# Learned estimates of DFT results for known or invented materials (not first-principles results)

trigonal SiO2(10-10)/Bi2O2Se(112); ML-r2SCAN+rVV10 with HSE06 band edges; valence offset (film less substrate): -2.7 eV
Zr4As3 (space group I-42m); ML-DFT (r2SCAN) (remark: without LO-TO splitting); top optical phonon: 256 cm-1
Si0.61Al0.28Y0.08Ti0.03O1.15N0.45 glass; ML-hybrid DFT (HSE06) (remark: a learned potential made the glass); estimated gap with tail states: 4.0 eV
Ag3GaSiO5 (space group Pmc2_1); ML-hybrid DFT (HSE06); estimated band gap: 1.7 eV
ScAl3N4 (space group I-42m), Al migration by the vacancy mechanism, charge: 2, path: the easiest; ML-r2SCAN on a learned potential's paths; migration barrier: 2.0 eV
K2CdGeTe2S2 (space group Fmm2), Sn atom occupying a S lattice site; ML-r2SCAN with HSE06 band edges (remark: further charges may be stable); transition level above valence band (+1/0): 0.7 eV
TiRu3Ga3 (space group Cmmm); ML-DFT (r2SCAN); plasma frequency: 3.7 eV
Ge(001) contacted by Cu2As; ML-r2SCAN with HSE06 band edges (remark: this method failed a lab check); electron barrier: 0.5 eV
SiAsSe (space group Pnna); ML-HSE06+D3; energy of formation: -0.3 eV/atom
TiO2-PbO glass (32 mol% PbO, balance TiO2); ML-r2SCAN+rVV10 (remark: a learned potential made the glass); density: 5.7 g/cm³
ordered Cs0.5Na0.5TaTeO6 (space group Imm2); ML-DFT (r2SCAN); estimated band gap: 3.1 eV
BaSrCO4 (space group Pnma); ML-DFT (r2SCAN); energy of formation: -2.7 eV/atom
In2BAl9Sb12 (space group Pm); ML-r2SCAN+rVV10; energy of formation: -0.1 eV/atom
Ir2HfAl (space group Fm-3m), (210) surface; ML-DFT (r2SCAN); surface energy: 1.9 J/m2
BaSc7V7O28(MoO4) (space group Cm), (20-1) surface; ML-DFT (r2SCAN); surface energy: 0.6 J/m2
CuBS2 (space group I-42d), F atom occupying a S lattice site; ML-hybrid DFT (HSE06) (remark: further charges may be stable); transition level above valence band (0/-1): 2.2 eV